These calculated values have been blurred a little, so none is exact

* diamond, N occupying one C site adjacent to N at a site normally held by C: approximate HSE06 E_B (neutral) 4.05 eV
* wurtzite AlN, nearest-neighbor pair of S at a N site and Hf replacing an Al atom: approximate HSE06 binding energy with the Fermi level at the valence band's top -1.13 eV
* zincite (ZnO), Ag-on-Zn substitution next to Cl substituting for O: approximate HSE06 complex binding energy with E_F at mid-gap 0.48 eV
* bixbyite In2O3, Mo substituting for In as a nearest neighbour of Ge at a site normally held by In: approximate HSE06 defect-pair binding energy for Ge_In(+1) + Mo_In(+2) → Ge_In–Mo_In(+3) -0.77 eV
* GaSb-I, vacancy of Sb next to interstitial H: approximate HSE06 (remark: v_Sb–H_i can rearrange into a lower defect; v_Sb can rearrange into a lower defect) pair binding energy for a Fermi level at the valence band's top 1.49 eV
* monoclinic ZrO2 (P21/c), one O atom in an interstitial position directly beside one Cl atom in place of a host O atom: approximate HSE06 (remark: Cl_O–O_i(+3) has rearranged away from the named sites) binding energy of the pair in charge state +3 0.49 eV
* rutile GeO2, F_O-N_O complex: approximate HSE06 (remark: F_O–N_O(+4) may not be converged) binding energy of the +4 complex -0.52 eV
* 3C-SiC, nearest-neighbor pair of a H_i interstitial and a B_Si substitution: approximate HSE06 energy gain upon B_Si(-1) + H_i(+1) → B_Si–H_i(0) 2.26 eV
* silicon, substitutional boron on the silicon sublattice paired with antimony in place of one silicon atom: approximate HSE06 association energy for B_Si(-1) + Sb_Si(+1) → B_Si–Sb_Si(0) 0.55 eV
* BN (F-43m), nearest-neighbour configuration of the S_N substitutional defect and Be substituting for B: approximate HSE06 complex binding energy for total charge 0 1.23 eV
* zinc-blende SiGe, Ga_Si substitutional defect in the first coordination shell of the Sn_Ge substitutional defect, an ordered alloy: approximate HSE06 (remark: Sn_Ge(0) can rearrange into a lower defect) stabilization energy of the pair in Ga_Si(-1) + Sn_Ge(0) → Ga_Si–Sn_Ge(-1) -0.35 eV
* crystalline InGaZnO4, with Ga and Zn ordered in rows, interstitial F next to interstitial H: approximate HSE06 (remark: F_i–H_i(+2) is lower with its parts further apart; the host may rearrange around F_i–H_i(+2); F_i(+1) can rearrange into a lower defect; F_i can rearrange into a lower defect) defect-pair binding energy for F_i(+1) + H_i(+1) → F_i–H_i(+2) -0.13 eV
* monoclinic HfO2, In_Hf-Si_Hf pair: approximate HSE06 neutral complex dissociation energy 1.05 eV
* beta-Si3N4 (P63/m), B_Si-O_i complex: approximate HSE06 (remark: the host may rearrange around B_Si–O_i(-3); B_Si–O_i can rearrange into a lower defect; the host may rearrange around O_i(-2)) energy released by the reaction B_Si(-1) + O_i(-2) → B_Si–O_i(-3) -0.54 eV
* α-quartz SiO2, Ge on Si's site next to interstitial K: approximate HSE06 binding energy (positive if they attract) (Ge_Si(0) + K_i(+1) → Ge_Si–K_i(+1)) -0.13 eV
* diamond-cubic Ge, Bi on the Ge sublattice and the P-on-Ge substitution on neighbouring sites: approximate HSE06 binding energy (positive if they attract) (Bi_Ge(+1) + P_Ge(+1) + 2 e⁻ → Bi_Ge–P_Ge(0)) 0.46 eV
* zinc-blende InP (F-43m), P on In's site next to Si on In's site: approximate HSE06 pair binding energy at total charge +1 0.27 eV
* α-SnO (P4/nmm), vacant Sn site paired with a H interstitial: approximate HSE06 reaction energy gain for v_Sn(-2) + H_i(+1) → v_Sn–H_i(-1) 1.33 eV
* beta-Ga2O3 (C2/m), C on O's site next to Hf on Ga's site: approximate HSE06 binding energy (positive if they attract) (Fermi level at mid-gap) -1.67 eV
* cubic BAs (F-43m), C_As-V_B complex: approximate HSE06 neutral-state association energy 1.12 eV
* zinc-blende GaAs, substitutional Cu on the Ga site immediately neighbouring S occupying one As site: approximate HSE06 fixed-charge binding energy for Cu_Ga(-1) + S_As(+1) → Cu_Ga–S_As(0) 0.58 eV
* hexagonal La2O3, La vacancy with the F_O substitutional defect as its nearest neighbour: approximate HSE06 (remark: F_O–v_La can rearrange into a lower defect) reaction energy gain for F_O(+1) + v_La(-3) → F_O–v_La(-2) 0.47 eV
* cuprite Cu2O, complex of Cl substituting for O and one Mg atom in place of a host Cu atom at nearest-neighbour separation: approximate HSE06 (remark: Cl_O–Mg_Cu(0) can rearrange into a lower defect; Cl_O–Mg_Cu can rearrange into a lower defect; the host may rearrange around Cl_O(-1)) energy gain upon Cl_O(-1) + Mg_Cu(+1) → Cl_O–Mg_Cu(0) 0.8 eV
* B3 AlAs, O on the As site next to interstitial H: approximate HSE06 E_B (neutral) 3.05 eV
* rutile SnO2, Ga on Sn's site next to Ta on Sn's site: approximate HSE06 neutral-state association energy 2.58 eV
* cubic Y2O3, F_O substitutional defect directly beside Ge occupying one Y site: approximate HSE06 binding energy (positive if they attract) (F_O(-1) + Ge_Y(-1) → F_O–Ge_Y(-2)) 1.21 eV
* rhombohedral LaAlO3, Si_Al-Si_Al complex: approximate HSE06 binding energy (attraction positive) for Si_Al(+1) + Si_Al(+1) → Si_Al–Si_Al(+2) -0.66 eV
* Hf0.5Zr0.5O2 in hafnia's polar orthorhombic form, with Hf and Zr in alternate (001) planes, N on O's site next to Sr on Hf's site: approximate HSE06 binding energy of the pair in charge state +1 1.42 eV
* HfSiO4 (I41/amd), first-neighbour pair formed by Si on the Hf sublattice and a single H interstitial: approximate HSE06 binding energy (positive if they attract) (Fermi level at mid-gap) 1.12 eV
* bixbyite Sc2O3, Sc monovacancy and one F atom in place of a host O atom on neighbouring sites: approximate HSE06 (remark: the host may rearrange around F_O–v_Sc(+1)) fixed-charge binding energy for F_O(+1) + v_Sc(0) → F_O–v_Sc(+1) 0.92 eV
* wurtzite GaN, Mn_Ga-N_i complex: approximate HSE06 binding energy when E_F lies at the valence band's top -0.26 eV